Machine-learning estimates for known or invented materials

According to ML-DFT-r2SCAN, a V_Se⁰ center in Na₃ScAs₂Se₆ (space group C2/m) (under selenium-rich conditions) has a formation energy of 2.1 eV.